Approximate values from a learned model for possibly hypothetical materials (not first-principles results):

ML-r2SCAN+rVV10 gives bilayer TcI2 (remark: this method failed a lab check) a work of separation of 0.239 J m-2.
ML-r2SCAN+rVV10 gives the ZrS$_2$Br$_2$ bilayer (remark: this method failed a lab check) a work of separation of 0.219 J m-2.
ML-r2SCAN+rVV10 gives the NbIrS$_2$ bilayer (remark: this method failed a lab check) a work of separation of 0.432 J m-2.
ML-r2SCAN+rVV10 gives the V$_2$Te$_3$ bilayer (remark: this method failed a lab check) a work of separation of 0.343 J m-2.
ML-r2SCAN+rVV10 predicts that the CoAlI$_4$ bilayer (remark: this method failed a lab check) has a work of separation of 0.190 J m-2.
ML-r2SCAN+rVV10 predicts that the TiPtS$_4$ bilayer (remark: this method failed a lab check) has a work of separation of 0.325 J m-2.
ML-r2SCAN+rVV10 predicts that the PbBi$_2$S$_4$ bilayer (remark: this method failed a lab check) has a work of separation of 0.280 J m-2.
ML-r2SCAN+rVV10 gives the ThTe$_2$I$_2$ bilayer (remark: this method failed a lab check) a work of separation of 0.214 J m-2.
ML-r2SCAN+rVV10 predicts that the HfZrSe$_4$ bilayer (remark: this method failed a lab check) has a work of separation of 0.285 J m-2.
ML-r2SCAN+rVV10 predicts that the Nb$_2$PtSe$_7$ bilayer (remark: this method failed a lab check) has a work of separation of 0.342 J m-2.
ML-r2SCAN+rVV10 gives the MgSe$_3$ bilayer (remark: this method failed a lab check) a work of separation of 0.308 J m-2.
ML-r2SCAN+rVV10 gives the LuPS$_4$ bilayer (remark: this method failed a lab check) a work of separation of 0.228 J m-2.
ML-r2SCAN+rVV10 predicts that bilayer HgBi2O4 (remark: this method failed a lab check) has a work of separation of 0.499 J m-2.
ML-r2SCAN+rVV10 gives the FeCl$_2$ bilayer (remark: this method failed a lab check) a work of separation of 0.207 J m-2.
ML-r2SCAN+rVV10 predicts that bilayer WO2I2 (remark: this method failed a lab check) has a work of separation of 0.262 J m-2.
ML-r2SCAN+rVV10 predicts that bilayer Bi4Te3Se3 (remark: this method failed a lab check) has a work of separation of 0.292 J m-2.
ML-r2SCAN+rVV10 predicts that the In$_2$Se$_5$ bilayer (remark: this method failed a lab check) has a work of separation of 0.317 J m-2.
ML-r2SCAN+rVV10 gives the NbNiTe$_5$ bilayer (remark: this method failed a lab check) a work of separation of 0.351 J m-2.
ML-r2SCAN+rVV10 predicts that the PdPS bilayer (remark: this method failed a lab check) has a work of separation of 0.440 J m-2.
ML-r2SCAN+rVV10 predicts that the LuTe$_3$ bilayer (remark: this method failed a lab check) has a work of separation of 0.391 J m-2.
ML-r2SCAN+rVV10 gives the SbSe$_2$Cl$_2$ bilayer (remark: this method failed a lab check) a work of separation of 0.230 J m-2.
ML-r2SCAN+rVV10 predicts that the LiPH$_2$O$_2$ bilayer (remark: this method failed a lab check) has a work of separation of 0.153 J m-2.
ML-r2SCAN+rVV10 predicts that the TiS$_2$I$_2$ bilayer (remark: this method failed a lab check) has a work of separation of 0.224 J m-2.
ML-r2SCAN+rVV10 predicts that bilayer AgTe (remark: this method failed a lab check) has a work of separation of 0.366 J m-2.
ML-r2SCAN+rVV10 gives the WCu$_2$Se$_4$ bilayer (remark: this method failed a lab check) a work of separation of 0.311 J m-2.
ML-r2SCAN+rVV10 gives the VRhTe$_4$ bilayer (remark: this method failed a lab check) a work of separation of 0.417 J m-2.
ML-r2SCAN+rVV10 predicts that the V$_2$CuS$_4$ bilayer (remark: this method failed a lab check) has a work of separation of 0.423 J m-2.
ML-r2SCAN+rVV10 predicts that the Pd$_2$NbS$_2$ bilayer (remark: this method failed a lab check) has a work of separation of 0.437 J m-2.
ML-r2SCAN+rVV10 gives bilayer TaCoTe2 (remark: this method failed a lab check) a work of separation of 0.372 J m-2.
ML-r2SCAN+rVV10 predicts that the Bi$_2$Se$_5$ bilayer (remark: this method failed a lab check) has a work of separation of 0.342 J m-2.
ML-r2SCAN+rVV10 predicts that the V$_2$Se$_3$ bilayer (remark: this method failed a lab check) has a work of separation of 0.344 J m-2.
ML-r2SCAN+rVV10 gives bilayer Zn2NiS4 (remark: this method failed a lab check) a work of separation of 0.418 J m-2.